Neural-network predictions for materials that may not exist (not simulated directly).

Si(110) covered by LaS, with interfacial Cl | ML-r2SCAN with HSE06 band edges (remark: this method failed a lab check) | φ_Bn: 0.7 eV
Y2Ag2Al15 (space group R-3m) | ML-DFT (r2SCAN) | estimated band gap: 0.0 eV
CsAuSe2 (space group P2_1/c), (010) facet | ML-r2SCAN+rVV10 | E_vac − E_VBM: 3.9 eV
Pd8Ag (space group I4/mmm) | ML-DFT (r2SCAN) | shear modulus: 50 GPa
Cr7CoPt2C7 (space group I-4m2) | ML-DFT (r2SCAN) | bulk modulus B: 234 GPa
BaCO3 (space group Pnma), Ho_Ba, growth conditions giving the lowest defect formation energy | ML-r2SCAN with HSE06 band edges (remark: further charges may be stable) | formation energy with the Fermi level at midgap: 0.8 eV
Ba8Fe5P2W2N9 (space group Cmce) | ML-DFT (r2SCAN) | formation energy per atom: -0.8 eV per atom
SnSe2 monolayer contacted by Au(110) | ML-r2SCAN+rVV10 with HSE06 band edges (remark: this method failed a lab check) | φ_Bn: 0.0 eV
amorphous Ti83Mg9Si5Li3 oxide | ML-r2SCAN+rVV10 (remark: a learned potential made the glass) | Young's modulus: 119 GPa
Ni2Rh2O5 (space group P-3) | ML-hybrid DFT (HSE06) | ε_∞: 6.6
PtS2 monolayer contacted by Zr(0001) | ML-r2SCAN+rVV10 with HSE06 band edges (remark: this method failed a lab check) | φ_Bn: 1.8 eV
PtGe on N-terminated diamond(111) | ML-r2SCAN with HSE06 band edges (remark: this method failed a lab check) | φ_Bn: 0.8 eV
Ba2MnPdO6 (space group R-3m) | ML-r2SCAN+U | shear modulus: 50 GPa
Li3As4O12 (space group P-1) | ML-r2SCAN+U | estimated band gap: 1.1 eV
ZrTi2O6 (space group Cmmm) | ML-r2SCAN, quasi-harmonic to first order | r²SCAN orientation-averaged coefficient of linear thermal expansion at room temperature: 7 ×10⁻⁶ K⁻¹
Fe5Zn (space group Cmmm), (010) facet | ML-RPBE | O adsorption energy (RPBE): -0.8 eV
P63/mmc V2AlC(0001) on P-43m Cu3NbSe4(110) | ML-r2SCAN+rVV10 with HSE06 band edges (remark: this method failed a lab check) | φ_Bn: 0.6 eV
Ni2HfAl (space group Fm-3m) | ML-DFT (r2SCAN) | electron-phonon resistivity at 300 K: 45 μΩ·cm
amorphous Al0.38B0.33Si0.29O1.645 | ML-DFT (r2SCAN) (remark: a learned potential made the glass) | low-frequency dielectric constant: 4.9
Al5C3N (space group P6_3/mmc), C_Al, growth conditions giving the lowest defect formation energy | ML-r2SCAN with HSE06 band edges (remark: further charges may be stable) | formation energy with the Fermi level at midgap: 3.1 eV
Cs4Mo14N21 (space group P-6) | ML-DFT (r2SCAN) | shear modulus: 47 GPa
CaGaP (space group P4/nmm), (100) facet | ML-r2SCAN+rVV10 | work function φ: 3.8 eV
Ag2SrBr4 (space group I2_13) | ML-r2SCAN+rVV10 | effective mass (holes): 2.6 m_0
Cs3Ag3IBrO2 (space group Pm-3m) | ML-DFT (r2SCAN) | mean κ_lat at room temperature with no phonon–isotope scattering (r2SCAN phonon BTE): 0.6 W m-1 K-1
Rh5Be3 (space group Cmmm), (110) surface | an ML model of the study of adsorption in HSE06+D4 (starting from r2SCAN's structures) | HSE06-D4 E_ad of H: -0.8 eV
amorphous ZrSiOxNy (Zr:Si = 90:10, O:N = 52:48) | ML-r2SCAN+rVV10 (remark: a learned potential made the glass) | energy of formation ΔE_f: -2.6 eV per atom
monolayer h-BN on AuIn2(111) | ML-r2SCAN+rVV10 with HSE06 band edges (remark: this method failed a lab check) | φ_Bn: 2.7 eV
Pt2ON2 (space group P1), interstitial N | ML-r2SCAN with HSE06 band edges (remark: further charges may be stable) | (+/0) defect level above the top of the valence band: 0.5 eV
Ag2Se2O5 (space group P2_1/m) | ML-r2SCAN+rVV10 | formation energy per atom: -0.6 eV per atom
In0.125Al0.875As0.5P0.5/GaAs0.9375P0.0625 on AlAs0.0625P0.9375(110) | ML-HSE06 + spin-orbit coupling (remark: this method failed a lab check) | valence band lineup (In0.125Al0.875As0.5P0.5 measured from GaAs0.9375P0.0625): -0.8 eV
Y4Mn8Ge4SbN3 (space group P-3m1) | ML-DFT (r2SCAN) | shear modulus: 60 GPa
amorphous As0.51Sb0.32Te0.17 | ML-r2SCAN+rVV10 (remark: a learned potential made the glass) | energy of formation ΔE_f: 0.1 eV per atom